Estimates from a network trained on simulations for real and hypothetical materials (not simulated directly):

We ran ML-DFT-r2SCAN on a dilute Ru solute in Pd (Fm-3m) and found that its solution energy E_sol (elemental solute reference) is 0.49 eV.

When a-SiO2/(Li,Ba)Ox/a-HfO2 (Li:Ba = 75:25 in the interlayer) is calculated with ML-DFT-r2SCAN (remark: a learned potential made the glass; this method failed a lab check; the HfO2 is largely crystalline), the ΔVT is -1.066 V.

We ran ML-DFT-r2SCAN on Sr2IrO5 (Pna21) and found that its electronic dielectric constant is 5.80.

When the (10-12) surface of MgZnGeF6 (P-31c) (from the bulk band edges) is calculated with ML-r2SCAN+U, the ionisation energy is 7.20 eV.

When amorphous Al79Ta21 oxide is calculated with ML-DFT-r2SCAN (remark: a learned potential made the glass), the zero-frequency dielectric constant is 10.6.

We ran ML-r2SCAN+rVV10 on amorphous silicon-boron-phosphorus (5 at.% Si, 87 at.% B and 8 at.% P, 2.513 g/cc) (remark: a learned potential made the glass) and found that its energy of formation ΔEf is 0.20 eV atom⁻¹.

We ran ML-DFT-r2SCAN on CuCoKCsSe4 (Immm) and found that its modulus of rigidity is 8.6 GPa.

We ran ML-DFT-r2SCAN on VIr3 on AlP(001) and found that its interfacial energy σ is 0.99 J/m^2.

When SnCaSrN (Fmm2) is calculated with ML-DFT-r2SCAN, the modulus of rigidity is 28.9 GPa.

When the (10-1) surface plane of Ti3La2Ca4O12 (P21/c) (from the bulk band edges) is calculated with ML-DFT-HSE06, the ionisation energy is 3.04 eV.

We ran ML-r2SCAN+rVV10 with HSE06 band edges on Co(0001) on WO3(010) (monoclinic tungsten trioxide structure) and found that its n-type Schottky barrier is -0.05 eV.

We ran ML-r2SCAN+rVV10 on Na (110) on TiSi2 (111) (C54 structure) (remark: this method failed a lab check) and found that its work of interfacial separation per unit area is 1.15 J/m^2.

When the (100) surface of KCaAsO4·8H2O (Amm2) is calculated with ML-RPBE, the E_ads(N) from RPBE is 2.67 eV.

When MgBaSbF (P4/nmm) is calculated with ML-DFT-r2SCAN, the modulus of rigidity is 24.8 GPa.

We ran ML-G0W0 with spin-orbit coupling on Cd9Be3MgSe14 (C2) and found that its predicted band gap Eg is 1.77 eV.

When K (110) on Bi2O3 (−101) (bismite type) is calculated with ML-r2SCAN+rVV10 (remark: this method failed a lab check), the work of interfacial separation per unit area is 0.61 J/m^2.

We ran ML-r2SCAN+rVV10 on a neutral W vacancy in Sc3Te12Mo2W3Se2O2 (P-1) (W-rich) and found that its E_f is 3.32 eV.

When the (100) surface plane of MgCaSi2As4 (I-4) is calculated with ML-RPBE, the E_ads(H) from RPBE is 0.09 eV.

When Be (0001) on ThO2 (111) (fluorite type) is calculated with ML-r2SCAN+rVV10 with HSE06 band edges, the n-type Schottky barrier is 2.68 eV.

When crystalline Ti3ScC4 on amorphous HfO2 with 7 O/nm² between them is calculated with ML-DFT-r2SCAN (remark: a learned potential made the glass; this method failed a lab check), the eWF is 3.95 eV.

When the (311) surface plane of PbTa3B (Pm-3m) is calculated with ML-r2SCAN+rVV10, the surface energy per unit area is 2.22 J/m^2.

We ran ML-r2SCAN+rVV10 with HSE06 band edges on tetragonal AgInS2 (110) on top of tetragonal MgF2 (100) and found that its ΔEv (film relative to the substrate) is 5.31 eV.

We ran ML-DFT-r2SCAN on PtAs3 (Im-3) and found that its bulk modulus is 115 GPa.

When the α-Al (110)/orthorhombic ZnAs (001) interface is calculated with ML-r2SCAN+rVV10 with HSE06 band edges (remark: this method failed a lab check), the n-type Schottky barrier is 0.72 eV.